# Machine-learning estimates for possibly hypothetical materials

Calculations on a (100)-oriented surface of Sn2MgNa2S6 (space group C2/m) with ML-r²SCAN+rVV10 yield an IP of 5.96 eV. With ML-r²SCAN, we obtain for crystalline Nb3AlN4 on amorphous HfO2 (remark: a learned potential made the glass) a work of separation with slabs frozen at the interface geometry of 2.37 J m⁻². Calculations on a C-for-O substitution (C_O) in V3LaO9 (space group P2_1/m) with ML-HSE (remark: further charges may be stable) yield a (0/+1) charge transition level above the VBM of 3.02 eV. With ML-r²SCAN+rVV10, we obtain for TiInAu3Te4 (space group P-43m) an estimated band-gap energy of 1.00 eV. Calculations on a Na vacancy (VNa) in InNaK2As2 (space group Cmce) with ML-DD-RSH-CAM (remark: further charges may be stable) yield a (-1/0) charge transition level above the VBM of 0.23 eV. With ML-HSE, we obtain for a (211)-oriented surface of CuKF5 (space group Immm) (from the bulk band edges) an IP of 9.49 eV. Calculations on Ba10Sn3P3 (space group P-62m) with ML-r²SCAN yield an estimated band-gap energy of 0.00 eV. Calculations on P-42_1m AgYTe2 (001)/Fm-3m calcium telluride (100) with ML-r²SCAN+rVV10 with HSE06 band edges yield a valence band offset of AgYTe2 with respect to CaTe of 0.21 eV. Calculations on a largely disordered RuSn gate on amorphous alumina, with 2 O/nm² at the interface with ML-r²SCAN (remark: a learned potential made the glass) yield a work of separation with slabs frozen at the interface geometry of 1.49 J m⁻². Calculations on the (0001) surface of FeAu (space group P6/mmm) with ML-r²SCAN yield a DFT-r2SCAN H2O adsorption energy of -0.32 eV. With ML-HSE, we obtain for O vacancy in SrNd2Ga2O7 (space group Cmcm) (remark: further charges may be stable; 4f levels left out) a (-1/0) charge transition level above the VBM of 4.85 eV. Calculations on Sr3CaZn4 (space group P4/mmm) with ML-r²SCAN yield an enthalpy of formation of -0.18 eV per atom. With ML-r²SCAN, we obtain for Te16SeO47 (space group C2) a G of 85 GPa. Calculations on the (100) surface of KBaCu2Te4 (space group I4mm) with ML-r²SCAN+rVV10 yield a work function Φ of 4.26 eV. Calculations on ZnGdNaS3 (space group Cmcm) with ML-r²SCAN+rVV10 yield an electron effective mass of 1.65 m_e. With ML-HSE, we obtain for SnMgK2 (space group Cmcm) an optical permittivity ε_opt of 10.5.